Surrogate-model predictions for real and hypothetical materials:

ML-r2SCAN+rVV10 gives Li/As site exchange in K3Li3As2 (space group Pca21) (charge: 0) a formation energy of a close antisite pair of 2.1 eV.
an ML model of the study of adsorption in HSE06+D4 (starting from r2SCAN+rVV10's structures) gives the (10-10) surface of Ho4CoCd (space group P-3) an E_ads of CO (HSE06+D4) of -2.9 eV.